We used a machine-learned model to estimate what the named method would give for every value below; these are not calculations or measurements. Some random noise has been added.

In this work, the interstitial-to-cluster binding energy for silicon containing Ti at an interstitial site attached to a vacancy whose nearest neighbours include three Al (remark: all defects neutral) at the ML-HSE06 level is 2.0 eV.
Question: For the CoSi2/Ge(111) interface with one Co atom in an interstitial position (remark: an idealized interface), what is the segregation energy in ML-r2SCAN? Answer: -2.4 eV.
The ML-r2SCAN+rVV10 prediction for the work of separation (relaxed separated slabs minus the joined interface, per unit area, with the impurity on its preferred side) of Pt(001) on LiTaO3(10-10) (lithium niobate structure) with an amount of N equivalent to 1/2 ML where the two meet (remark: this method failed a lab check: a work of adhesion's change between two substrates) is about 0.5 J/m².
System: a complex of the Co interstitial and Au substituting for Si at nearest-neighbour separation in Si (Fd-3m); functional: ML-HSE06; binding energy (separated minus paired, all defects neutral): about 1.4 eV.
ML-r2SCAN puts the work of adhesion (energy per area to part the interface into relaxed surfaces, leaving the impurity where the energy is lower) for Ti-ended Ti5Si3(10-11) (Mn5Si3 structure) covered first with 8.2 atoms of C per square nanometre and then with Na(110) (remark: not checked against measurements) at 0.75 J/m².
Result for bixbyite-type Sc2O3(110) covered first with 5.1e14 atoms/cm² of O and then with Ca(111) (remark: not checked against measurements), ML-r2SCAN level, separation energy per unit area (after relaxation, impurity kept on the side that minimizes the energy): about 1.6 J/m².
At the ML-r2SCAN level, the interfacial dopant segregation energy for the PtGa2/Ge(111) heterointerface hosting H at an interstitial site (remark: an idealized interface) is -1.39 eV.
At the ML-HSE06 level, the neutral complex binding energy for the defect formed when a vacancy left by a missing Si atom captures Cu at an interstitial site in orthorhombic Si2N2O is 7.87 eV.
The entry for substitutional Sn on the Si site located at the Si(001)/TaAl3 boundary (remark: an idealized interface) records the ML-r2SCAN interface segregation energy as -0.1 eV.
Here the pair dissociation energy (energy needed to split the neutral pair into isolated neutral defects) for one Se atom in place of a host S atom directly beside substitutional O on the S site in WS2 (P63/mmc) is given by ML-HSE06 as about 0.0 eV.
The entry for the Fe(110)/Pd-ended delafossite-type PdCoO2(0001) interface with a sheet density of 5.8e14 B atoms per cm² (remark: not checked against measurements) records the ML-r2SCAN relaxed film-substrate work of separation as 4.8 J/m2.
